Machine-learning estimates, not calculations

[surrogate r2SCAN+rVV10] C2/c YNbO4(010) on F-43m AlP(110): interface separation energy = 1 J/m^2
[surrogate r2SCAN+rVV10] RuO2(101)/Ba3SnO(100) junction: interface separation energy = 2.2 J/m^2
[surrogate r2SCAN+rVV10] Pm-3m NbRh3(111) on I4/mcm CuAl2(110): interface separation energy = 4.7 J/m^2
[surrogate r2SCAN+rVV10] K(110)/LaPO4(001) (remark: this method failed a lab check: a work of adhesion's change between two substrates): work of interfacial separation per unit area = 0.6 J/m^2
[surrogate r2SCAN+rVV10] I4/mmm BaO2(001) on Aem2 Bi2TeO5(100): interface separation energy = 0.5 J/m^2
[surrogate r2SCAN+rVV10] TiB2(0001)/Ag2SO4(001) junction (remark: this method failed a lab check: work of separation): interface separation energy = 3.2 J/m^2
[surrogate r2SCAN+rVV10] Zr2Si(211)/Au(111) junction: interface separation energy = 3.1 J/m^2
[surrogate r2SCAN+rVV10] Pm-3m LuMg(100) on Fm-3m LaS(100): interface separation energy = 1.4 J/m^2
[surrogate r2SCAN+rVV10] Zr3Te(101)/ZnGeAs2(101) junction (remark: this method failed a lab check: work of separation): interface separation energy = 2 J/m^2
[surrogate r2SCAN+rVV10] NbTe4(110)/LiC(101) junction (remark: this method failed a lab check: work of separation): interface separation energy = 0.2 J/m^2
[surrogate r2SCAN+rVV10] Xe(110)/As2Se3(010) junction: interface separation energy = 0.2 J/m^2
[surrogate r2SCAN+rVV10] TaGe2(10-10)/NiSi2(111) junction: interface separation energy = 2.4 J/m^2
[surrogate r2SCAN+rVV10] SrSn(010)/Ru(10-10) junction: interface separation energy = 2.1 J/m^2
[surrogate r2SCAN+rVV10] TiAl3(101)/Zr2Si(211) junction: interface separation energy = 3.2 J/m^2
[surrogate r2SCAN+rVV10] Pt2Si3(10-10)/SnF4(001) junction (remark: this method failed a lab check: work of separation): interface separation energy = 1.2 J/m^2
[surrogate r2SCAN+rVV10] R-3c MgCO3(10-14) on Fm-3m Cs2PbCl6(100): interface separation energy = 0.2 J/m^2